Machine-learning estimates, not calculations

| crystal | functional | remark | interfacial work of separation [J m-2] |
|---|---|---|---|
| Pn-3m Ag2O(110) on P4mm PbTiO3(100) | ML-estimated r²SCAN+rVV10 | - | 1.7 |
| NdSb(100) covered by YCu5(11-21) | ML-estimated r²SCAN+rVV10 | - | 1.87 |
| CrB(010) covered by Pt2B(0001) | ML-estimated r²SCAN+rVV10 | - | 4.06 |
| Fm-3m ScB12(111) on P63mc BeO(10-10) | ML-estimated r²SCAN+rVV10 | this method failed a lab check: work of separation | 1.82 |
| AlB2-type YSi2(11-20) covered by Al(110) | ML-estimated r²SCAN+rVV10 | - | 1.37 |
| K2Te(111) covered by PtAl(111) | ML-estimated r²SCAN+rVV10 | this method failed a lab check: work of separation | 0.74 |
| ZrSiO4(110) covered by MgH2(100) | ML-estimated r²SCAN+rVV10 | - | 2 |
| P63/mcm Ti5Si3(10-10) on Pm-3m KZnF3(100) | ML-estimated r²SCAN+rVV10 | this method failed a lab check: work of separation | 2.44 |
| P6/mmm YGa2(10-11) on I-42d MgSiAs2(110) | ML-estimated r²SCAN+rVV10 | this method failed a lab check: work of separation | 1.4 |
| P42/mnm Ti2N(111) on I4/mmm Cs2HgO2(110) | ML-estimated r²SCAN+rVV10 | this method failed a lab check: work of separation | 3.17 |
| YCu5(10-10) covered by MoP(10-10) | ML-estimated r²SCAN+rVV10 | - | 3.34 |
| Ti(0001) deposited on SrO(001) | ML-estimated r²SCAN+rVV10 | this method failed a lab check: a work of adhesion's change between two substrates | 1.54 |
| NaTlO2(10-14) covered by Mn2Au(103) | ML-estimated r²SCAN+rVV10 | this method failed a lab check: work of separation | 2.62 |
| BaAg2(011) covered by Fe2B(211) | ML-estimated r²SCAN+rVV10 | - | 1.66 |
| P-6m2 WC(10-10) on R-3m Cs2O(0001) | ML-estimated r²SCAN+rVV10 | this method failed a lab check: work of separation | 0.79 |
| WN(10-12) covered by SrRuO3(010) | ML-estimated r²SCAN+rVV10 | - | 5.39 |
| NaBr(100) covered by TaB2(10-11) | ML-estimated r²SCAN+rVV10 | this method failed a lab check: work of separation | 0.41 |
| BaAu2O4(112) covered by CaF2(110) | ML-estimated r²SCAN+rVV10 | - | 0.92 |
| Ag(111) deposited on rutile-structured SiO2(110) | ML-estimated r²SCAN+rVV10 | this method failed a lab check: a work of adhesion's change between two substrates | 0.74 |
| Zr2Se(010) covered by WSi2(001) | ML-estimated r²SCAN+rVV10 | - | 3.17 |
| ZrCl2(0001) covered by V6Si5(010) | ML-estimated r²SCAN+rVV10 | this method failed a lab check: work of separation | 0.3 |
| ZrSiSe(001) covered by Ta3S2(010) | ML-estimated r²SCAN+rVV10 | - | 0.29 |
| Im-3m V(110) on Pmn21 Ag3AsS4(110) | ML-estimated r²SCAN+rVV10 | this method failed a lab check: work of separation | 3.65 |
| BaAl2O4(0001) covered by Hf3Te2(001) | ML-estimated r²SCAN+rVV10 | this method failed a lab check: work of separation | 0.41 |
| Cu2ZnGeS4(001) covered by ZrB12(100) | ML-estimated r²SCAN+rVV10 | this method failed a lab check: work of separation | 1.58 |
| fcc Co(111) covered by Ta2C(10-10) | ML-estimated r²SCAN+rVV10 | - | 5.21 |
| RuAl(110) deposited on TiAl-terminated Ti3AlN(001) | ML-estimated r²SCAN+rVV10 | this method has passed no lab check, and failed one on pairs that react | 4.02 |
| AgGaS2(101) covered by cubic CdSe(110) | ML-estimated r²SCAN+rVV10 | - | 0.66 |
| TiC(100) covered by Sr2Ru3O10(100) | ML-estimated r²SCAN+rVV10 | - | 1.01 |
| Ag(100) covered by Zr(0001) | ML-estimated r²SCAN+rVV10 | - | 3.02 |
| ZnSnF6(01-12) covered by PtF4(100) | ML-estimated r²SCAN+rVV10 | - | 1.02 |
| Y6WO12(10-11) covered by rhombohedral Ga2O3(0001) | ML-estimated r²SCAN+rVV10 | - | 2.3 |